an ML model of a dielectric-dependent hybrid + spin-orbit coupling gives the PbHf0.25Ti0.75O3/Sr0.5Pb0.5TiO3 heterojunction, pseudomorphic on PrScO3(001) (remark: this method failed a lab check) a barrier height for electrons going from PbHf0.25Ti0.75O3 to Sr0.5Pb0.5TiO3 of 0.10 eV.

an ML model of a dielectric-dependent hybrid + spin-orbit coupling gives the β-AlGaO3/β-AlIn0.5Ga0.5O3 heterojunction, pseudomorphic on β-In0.25Ga1.75O3(001) (remark: this method failed a lab check) a barrier height for electrons going from β-AlGaO3 to β-AlIn0.5Ga0.5O3 of -0.61 eV.

an ML model of a dielectric-dependent hybrid + spin-orbit coupling predicts that La0.5Bi0.5LuO3/Ba0.5Sr0.5Sn0.75Ge0.25O3 on SrTiO3(001) (remark: this method failed a lab check) has a barrier height for electrons going from La0.5Bi0.5LuO3 to Ba0.5Sr0.5Sn0.75Ge0.25O3 of -2.08 eV.

an ML model of a dielectric-dependent hybrid + spin-orbit coupling predicts that the SrTiO3/K0.5Na0.5Ta0.5Nb0.5O3 heterojunction, pseudomorphic on GdScO3(001) (remark: this method failed a lab check) has a barrier height for electrons going from SrTiO3 to K0.5Na0.5Ta0.5Nb0.5O3 of -0.31 eV.

an ML model of a dielectric-dependent hybrid + spin-orbit coupling gives β-Al1.25In0.25Ga0.5O3/β-Al0.75In0.25GaO3 on β-In0.25Ga1.75O3(−201) (remark: this method failed a lab check) a barrier height for electrons going from β-Al1.25In0.25Ga0.5O3 to β-Al0.75In0.25GaO3 of -0.23 eV.

an ML model of a dielectric-dependent hybrid + spin-orbit coupling gives the β-In0.5Ga1.5O3/β-Al0.25In0.5Ga1.25O3 heterojunction, pseudomorphic on β-AlIn0.25Ga0.75O3(001) (remark: this method failed a lab check) a barrier height for electrons going from β-In0.5Ga1.5O3 to β-Al0.25In0.5Ga1.25O3 of 0.15 eV.

an ML model of a dielectric-dependent hybrid + spin-orbit coupling gives the LaAl0.75Sc0.25O3/AgTa0.5Nb0.5O3 heterojunction, pseudomorphic on SrTiO3(001) (remark: this method failed a lab check) a barrier height for electrons going from LaAl0.75Sc0.25O3 to AgTa0.5Nb0.5O3 of -2.68 eV.

an ML model of a dielectric-dependent hybrid + spin-orbit coupling gives the β-Al1.25Ga0.75O3/β-Al1.25In0.5Ga0.25O3 heterojunction, pseudomorphic on β-Al0.5Ga1.5O3(001) (remark: this method failed a lab check) a barrier height for electrons going from β-Al1.25Ga0.75O3 to β-Al1.25In0.5Ga0.25O3 of -0.73 eV.

an ML model of a dielectric-dependent hybrid + spin-orbit coupling gives K0.5Ag0.5Nb0.75Sb0.25O3/LaGaO3 on NaNbO3(001) (remark: this method failed a lab check) a barrier height for electrons going from K0.5Ag0.5Nb0.75Sb0.25O3 to LaGaO3 of 2.66 eV.

an ML model of a dielectric-dependent hybrid + spin-orbit coupling predicts that β-Al0.75Ga1.25O3/β-Al0.25In0.25Ga1.5O3 on β-In0.5Ga1.5O3(010) (remark: this method failed a lab check) has a barrier height for electrons going from β-Al0.75Ga1.25O3 to β-Al0.25In0.25Ga1.5O3 of -0.64 eV.

an ML model of a dielectric-dependent hybrid + spin-orbit coupling gives the β-Al0.25Ga1.75O3/β-Al0.5In0.5GaO3 heterojunction, pseudomorphic on β-Ga2O3(−201) (remark: this method failed a lab check) a barrier height for electrons going from β-Al0.25Ga1.75O3 to β-Al0.5In0.5GaO3 of -0.07 eV.

an ML model of a dielectric-dependent hybrid + spin-orbit coupling gives the YScO3/PbTi0.75Ge0.25O3 heterojunction, pseudomorphic on SrTiO3(001) (remark: this method failed a lab check) a barrier height for electrons going from YScO3 to PbTi0.75Ge0.25O3 of -3.24 eV.

an ML model of a dielectric-dependent hybrid + spin-orbit coupling predicts that β-Al0.25In0.25Ga1.5O3/β-Al1.25In0.5Ga0.25O3 on β-AlGaO3(−201) (remark: this method failed a lab check) has a barrier height for electrons going from β-Al0.25In0.25Ga1.5O3 to β-Al1.25In0.5Ga0.25O3 of 0.48 eV.

an ML model of a dielectric-dependent hybrid + spin-orbit coupling predicts that the β-Al1.25Ga0.75O3/β-Al0.75Ga1.25O3 heterojunction, pseudomorphic on β-Al0.5In0.25Ga1.25O3(−201) (remark: this method failed a lab check) has a barrier height for electrons going from β-Al1.25Ga0.75O3 to β-Al0.75Ga1.25O3 of -0.44 eV.

an ML model of a dielectric-dependent hybrid + spin-orbit coupling predicts that the LaScO3/LaGa0.5In0.5O3 heterojunction, pseudomorphic on LaScO3(001) (remark: this method failed a lab check) has a barrier height for electrons going from LaScO3 to LaGa0.5In0.5O3 of -0.98 eV.

an ML model of a dielectric-dependent hybrid + spin-orbit coupling gives the β-Al0.25In0.5Ga1.25O3/β-Al0.75In0.25GaO3 heterojunction, pseudomorphic on β-AlGaO3(001) (remark: this method failed a lab check) a barrier height for electrons going from β-Al0.25In0.5Ga1.25O3 to β-Al0.75In0.25GaO3 of 0.73 eV.

an ML model of a dielectric-dependent hybrid + spin-orbit coupling gives the La0.5Bi0.5Al0.75Sc0.25O3/LaAl0.75Sc0.25O3 heterojunction, pseudomorphic on LaGaO3(001) (remark: this method failed a lab check) a barrier height for electrons going from La0.5Bi0.5Al0.75Sc0.25O3 to LaAl0.75Sc0.25O3 of 1.50 eV.

an ML model of a dielectric-dependent hybrid + spin-orbit coupling gives the NaTaO3/KTaO3 heterojunction, pseudomorphic on PbHfO3(001) (remark: this method failed a lab check) a barrier height for electrons going from NaTaO3 to KTaO3 of -0.28 eV.

an ML model of a dielectric-dependent hybrid + spin-orbit coupling predicts that the Ba0.5Ca0.5Hf0.25Ti0.75O3/SrTiO3 heterojunction, pseudomorphic on Ba0.5Pb0.5Hf0.25Sn0.75O3(001) (remark: this method failed a lab check) has a barrier height for electrons going from Ba0.5Ca0.5Hf0.25Ti0.75O3 to SrTiO3 of 0.01 eV.

an ML model of a dielectric-dependent hybrid + spin-orbit coupling predicts that the NaTa0.5Sb0.5O3/KNb0.75Sb0.25O3 heterojunction, pseudomorphic on KTaO3(001) (remark: this method failed a lab check) has a barrier height for electrons going from NaTa0.5Sb0.5O3 to KNb0.75Sb0.25O3 of -1.36 eV.

an ML model of a dielectric-dependent hybrid + spin-orbit coupling predicts that the β-Ga2O3/β-Al1.25In0.5Ga0.25O3 heterojunction, pseudomorphic on β-Al0.75Ga1.25O3(001) (remark: this method failed a lab check) has a barrier height for electrons going from β-Ga2O3 to β-Al1.25In0.5Ga0.25O3 of 0.38 eV.

an ML model of a dielectric-dependent hybrid + spin-orbit coupling gives the β-AlIn0.25Ga0.75O3/β-Al1.25In0.5Ga0.25O3 heterojunction, pseudomorphic on β-Ga2O3(001) (remark: this method failed a lab check) a barrier height for electrons going from β-AlIn0.25Ga0.75O3 to β-Al1.25In0.5Ga0.25O3 of -0.09 eV.

an ML model of a dielectric-dependent hybrid + spin-orbit coupling predicts that the Y0.5Bi0.5ScO3/Sr0.5Pb0.5Sn0.5Ti0.5O3 heterojunction, pseudomorphic on K0.5Na0.5NbO3(001) (remark: this method failed a lab check) has a barrier height for electrons going from Y0.5Bi0.5ScO3 to Sr0.5Pb0.5Sn0.5Ti0.5O3 of -0.65 eV.

an ML model of a dielectric-dependent hybrid + spin-orbit coupling gives the β-Ga2O3/β-Al0.5In0.5GaO3 heterojunction, pseudomorphic on β-Al0.75In0.25GaO3(010) (remark: this method failed a lab check) a barrier height for electrons going from β-Ga2O3 to β-Al0.5In0.5GaO3 of -0.11 eV.